Q: What does ML-r²SCAN+rVV10 give for amorphous Si39H37N19O5 at 2.348 g/cm³ (remark: a learned potential made the glass)?
A: The Young's modulus is 101 GPa.

Task: estimate the ML-r²SCAN+rVV10 result for amorphous Co64Y28Al8 oxide (remark: a learned potential made the glass).
Answer: Young's modulus 108 GPa

Q: What does ML-r²SCAN+rVV10 give for a-W0.52Hf0.19Li0.17Ge0.12O2.27 (remark: a learned potential made the glass)?
A: The Young's modulus is 48.9 GPa.

Q: What does ML-r²SCAN+rVV10 give for a-Se0.58Sb0.28As0.14 (remark: a learned potential made the glass)?
A: The Young's modulus is 18.1 GPa.

Q: What does ML-r²SCAN+rVV10 give for a-Sb0.66Te0.19P0.15 (remark: a learned potential made the glass)?
A: The Young's modulus is 29.7 GPa.

Task: estimate the ML-r²SCAN+rVV10 result for amorphous Ga23As16Ge12Se49 (remark: a learned potential made the glass).
Answer: Young's modulus 32.8 GPa

Task: estimate the ML-r²SCAN result for Hf0.79Sr0.21 metallic glass (remark: a learned potential made the glass; the modulus is about 15% above a fully relaxed glass's).
Answer: Young's modulus 48.2 GPa

Task: estimate the ML-r²SCAN result for amorphous Fe53Ta18P15Si14 (remark: a learned potential made the glass; the modulus is about 15% above a fully relaxed glass's).
Answer: Young's modulus 165 GPa

Q: What does ML-r²SCAN+rVV10 give for a-Bi0.6Zn0.28Zr0.12O1.42 (remark: a learned potential made the glass)?
A: The Young's modulus is 55 GPa.

Q: What does ML-r²SCAN+rVV10 give for a-InGaAlOx (In:Ga:Al = 81:12:7) (remark: a learned potential made the glass)?
A: The Young's modulus is 111 GPa.

Task: estimate the ML-r²SCAN+rVV10 result for a-Ta0.64Zn0.19P0.17O2.21 (remark: a learned potential made the glass).
Answer: Young's modulus 82 GPa

Task: estimate the ML-r²SCAN+rVV10 result for a-Al0.79Zr0.11Nb0.07Si0.03O1.64 (remark: a learned potential made the glass).
Answer: Young's modulus 150 GPa

Q: What does ML-r²SCAN+rVV10 give for a-Hf0.82Mg0.18O1.82 (remark: a learned potential made the glass)?
A: The Young's modulus is 149 GPa.

Task: estimate the ML-r²SCAN+rVV10 result for amorphous Ag40C27B18N15 at 2.307 g/cm³ (remark: a learned potential made the glass).
Answer: Young's modulus 118 GPa

Task: estimate the ML-r²SCAN result for Al0.59Si0.16B0.13Lu0.12 metallic glass (remark: a learned potential made the glass; the modulus is about 15% above a fully relaxed glass's).
Answer: Young's modulus 101 GPa

Q: What does ML-r²SCAN+rVV10 give for amorphous silicon strontium boron oxynitride (Si0.58Sr0.27B0.15O0.71N0.63) (remark: a learned potential made the glass)?
A: The Young's modulus is 90 GPa.

Task: estimate the ML-r²SCAN+rVV10 result for amorphous Hf71Ti18B11 oxide (remark: a learned potential made the glass).
Answer: Young's modulus 137 GPa

Q: What does ML-r²SCAN+rVV10 give for amorphous Sn42Zn31In18Si9 oxide (remark: a learned potential made the glass)?
A: The Young's modulus is 110 GPa.

Task: estimate the ML-r²SCAN result for Co0.55Fe0.18Ta0.15Y0.12 metallic glass (remark: a learned potential made the glass; the modulus is about 15% above a fully relaxed glass's).
Answer: Young's modulus 118 GPa

Task: estimate the ML-r²SCAN+rVV10 result for a-Hf0.74Ti0.16Ta0.1O2.05 (remark: a learned potential made the glass).
Answer: Young's modulus 141 GPa

Task: estimate the ML-r²SCAN result for Co0.64B0.36 metallic glass (remark: a learned potential made the glass; the modulus is about 15% above a fully relaxed glass's).
Answer: Young's modulus 217 GPa

Task: estimate the ML-r²SCAN+rVV10 result for amorphous Zr53La23Y16Si8 oxide (remark: a learned potential made the glass).
Answer: Young's modulus 113 GPa

Task: estimate the ML-r²SCAN+rVV10 result for amorphous aluminum silicon titanium oxynitride (Al0.58Si0.36Ti0.06O1.041N0.446) (remark: a learned potential made the glass).
Answer: Young's modulus 159 GPa

Task: estimate the ML-r²SCAN+rVV10 result for amorphous Sn75Ni13W12 oxide (remark: a learned potential made the glass).
Answer: Young's modulus 113 GPa

Task: estimate the ML-r²SCAN+rVV10 result for a-Mg0.56In0.3Sn0.11Ga0.03O1.27 (remark: a learned potential made the glass).
Answer: Young's modulus 123 GPa

Task: estimate the ML-r²SCAN+rVV10 result for a-In0.67Si0.23Ga0.1O1.62 (remark: a learned potential made the glass).
Answer: Young's modulus 97 GPa

Task: estimate the ML-r²SCAN+rVV10 result for a-Al0.41Ti0.41Hf0.18O1.79 (remark: a learned potential made the glass).
Answer: Young's modulus 142 GPa

Task: estimate the ML-r²SCAN+rVV10 result for a-Si-C-N (39 at.% C and 11 at.% N, balance Si, mass density 2.613 g cm⁻³) (remark: a learned potential made the glass).
Answer: Young's modulus 234 GPa

Q: What does ML-r²SCAN+rVV10 give for a-Ta0.72Bi0.19Ti0.09O2.26 (remark: a learned potential made the glass)?
A: The Young's modulus is 84 GPa.

Task: estimate the ML-r²SCAN+rVV10 result for a-Bi0.59As0.17Zr0.14S0.1 (remark: a learned potential made the glass).
Answer: Young's modulus 35.1 GPa

Q: What does ML-r²SCAN+rVV10 give for amorphous gallium indium oxide (In/(Ga+In) = 0.45) (remark: a learned potential made the glass)?
A: The Young's modulus is 113 GPa.

Q: What does ML-r²SCAN give for a-N0.42Al0.38W0.2 (remark: a learned potential made the glass; the modulus is about 15% above a fully relaxed glass's)?
A: The Young's modulus is 198 GPa.